TlO_x-inserted amorphous SiO2/HfO2 by ML-r²SCAN (remark: a learned potential made the glass; this method failed a lab check; the HfO2 is largely crystalline) => threshold-voltage change (ΔVTH) -1.157 V
Y3As2Se in P-3m1, neutral vacant selenium site, Se-rich conditions by ML-r²SCAN => defect formation enthalpy ΔHf 4.78 eV
(112)-oriented Ti8SrAl4 surface in I4/mmm by ML-r²SCAN => surface energy γ 1.64 J m⁻²
PtAu in Pnma, neutral vacant gold site, Au-rich conditions by ML-r²SCAN => defect formation enthalpy ΔHf 0.69 eV
ScSiSe3 in P2_1/c, T = 300 K by ML-r²SCAN => κL (isotopically pure) 1.30 W/(m K)
Tl2KCrF6 in I4/m by ML-HSE => predicted E_gap 4.70 eV
KMgScTe3 in C2/c by ML-HSE => predicted E_gap 1.83 eV
diamond(001) contacted by HfNi2Si2 by ML-r²SCAN => interface energy per unit area 3.89 J m⁻²
Ca3SnI8 in R-3m by ML-r2SCAN+rVV10 => hole effective mass 1.36 m₀
Ba10Mg6Sc4Zn2C3 in R-3m by ML-r²SCAN => predicted E_gap 0.00 eV
ZrAu2 in P6/mmm, Au–Zr exchange defect, charge: 0 by ML-r²SCAN => formation energy of a pair of neighbouring anti-site defects 2.37 eV
amorphous Si0.6Mg0.4O1.6 on Si3Ge by ML-r2SCAN with hybrid band edges (remark: a learned potential made the glass; this method failed a lab check) => conduction band offset (Si0.6Mg0.4O1.6 minus Si3Ge) 2.70 eV